P4N4Br8 [P42/n]
functional: ML-r2SCAN meta-GGA
r2SCAN gap without the coupling: 3.59 eV

orthorhombic HfNbWN5 [Cmc2_1]
functional: ML-r2SCAN meta-GGA
predicted least direct gap: 1.64 eV

Cr3Pt7 [C2/m]
functional: ML-r2SCAN meta-GGA
largest spin moment within a sphere: 3.14 μB

monoclinic Zr2RhIrBi2 [Pm], for T = 300 K
functional: ML-r2SCAN meta-GGA
tunnelling percent of conductivity: 1.2